Rough figures, taken from calculations and perturbed at random.

Next is Ar_{i} diffusion in rutile GeO2 (net charge 0), where approximate HSE06 puts the migration energy along [0 0 1] at 0.1 eV.
Property: migration energy along [0 0 1]; system: Ta_{i} diffusion in β-Si3N4 (doubly positive, unpaired electrons: 3); approximate HSE06 value: 1.62 eV.
For a system consisting of Au_{i} diffusion in zinc-blende CdTe (singly positive), the approximate HSE06 3D migration energy barrier Em is 0.62 eV.
The approximate r2SCAN number for the 3D migration energy barrier Em of K_{i} diffusion in bixbyite Sc2O3 (singly positive) is about 2.23 eV.
Note that the approximate r2SCAN 3D migration energy barrier Em for F migration by the interstitial mechanism in Si (Fd-3m, diamond-cubic, charge -1) is 0.4 eV.
